According to ML-r2SCAN with HSE06 band edges, a strontium substitutional on zirconium in tetragonal ordered Hf0.25Zr0.75O2 (space group I-42m) (optimal growth conditions for forming the defect) (remark: further charges may be stable) has a defect formation energy at mid-gap of 0.48 eV.
According to ML-r2SCAN+rVV10 with HSE06 band edges, a beryllium substitutional on germanium in tetragonal CdCuAgGeSe4 (space group I-4) (optimal growth conditions for forming the defect) (remark: further charges may be stable) has a defect formation energy at mid-gap of 1.51 eV.
According to ML-r2SCAN+rVV10 with HSE06 band edges, a cobalt substitutional on zinc in monoclinic Zn2MgTe3 (space group Cc) (optimal growth conditions for forming the defect) (remark: further charges may be stable) has a defect formation energy at mid-gap of 0.37 eV.
According to an ML model of the study of a defect (r2SCAN+rVV10, against HSE06's band edges), an interstitial nitrogen atom in rhombohedral YLi6Sb3 (space group R-3m) (remark: further charges may be stable) has a mid-gap defect formation energy in the most favourable chemical-potential limit of 1.97 eV.
According to ML-r2SCAN with HSE06 band edges, a zinc-site vacancy in cubic Zn4OS3 (space group P-43m) (optimal growth conditions for forming the defect) (remark: further charges may be stable) has a defect formation energy at mid-gap of 2.43 eV.
At the ML-r2SCAN with HSE06 band edges level, a scandium substitutional on carbon in trigonal germanium carbide (GeC) (space group P3m1) (optimal growth conditions for forming the defect) (remark: further charges may be stable) shows a defect formation energy at mid-gap of 6.41 eV.
According to an ML model of the study of a defect (r2SCAN, against HSE06's band edges), interstitial H in Li2Sn2Te3 (space group R-3m) (remark: further charges may be stable) has a mid-gap defect formation energy in the most favourable chemical-potential limit of 1.55 eV.
At the ML-r2SCAN with HSE06 band edges level, a tellurium-on-tungsten antisite in monoclinic W2ZnTeO9 (space group P2_1) (optimal growth conditions for forming the defect) (remark: further charges may be stable) shows a defect formation energy at mid-gap of 0.42 eV.
According to ML-r2SCAN with HSE06 band edges, an oxygen self-interstitial in tetragonal indium phosphate (InPO4) (space group I4_1/amd) (optimal growth conditions for forming the defect) (remark: further charges may be stable) has a defect formation energy at mid-gap of 3.93 eV.
At the ML-r2SCAN+rVV10 with HSE06 band edges level, a tellurium-site vacancy in monoclinic MnAg2SiTe3Se (space group C2) (optimal growth conditions for forming the defect) (remark: further charges may be stable) shows a defect formation energy at mid-gap of 1.79 eV.
According to an ML model of the study of a defect (r2SCAN+rVV10, against HSE06's band edges), interstitial H in AlSb (space group P63mc) (remark: further charges may be stable) has a mid-gap defect formation energy in the most favourable chemical-potential limit of 1.50 eV.
According to ML-r2SCAN with HSE06 band edges, an aluminum-on-bismuth antisite in triclinic AlBi25O39 (space group P1) (optimal growth conditions for forming the defect) (remark: further charges may be stable) has a defect formation energy at mid-gap of 1.26 eV.
At the ML-r2SCAN+rVV10 with HSE06 band edges level, O on Te's site in Ag2Al2Te3S (space group C2) (in the growth that favours it most) (remark: further charges may be stable) shows a defect formation energy at mid-gap of 2.31 eV.
At the ML-r2SCAN with HSE06 band edges level, Pb on Ba's site in BaPbO3 (space group Pnma) (in the growth that favours it most) (remark: further charges may be stable) shows a defect formation energy at mid-gap of 0.55 eV.
According to an ML model of the study of a defect (r2SCAN, against HSE06's band edges), a scandium substitutional on calcium in monoclinic Ca2Si2AsP3 (space group C2) (remark: further charges may be stable) has a mid-gap defect formation energy in the most favourable chemical-potential limit of 1.24 eV.